# Values estimated by a neural network for materials that may not exist

[ML-r2SCAN+rVV10] LaPt3P [P4/nmm, #129]: net magnetic moment = 0.00 μB/atom
[ML-r2SCANh] YbInO3 [Pnma, #62]: volume = 12 Å³/atom
[ML-r2SCAN meta-GGA] Sc2(GeN2)3 [C2/m, #12]: electron Frohlich coupling = 1.5
[ML-r2SCAN meta-GGA] Co4Al11 [P-1, #2]: formation energy with spin-orbit coupling = -0.3 eV/atom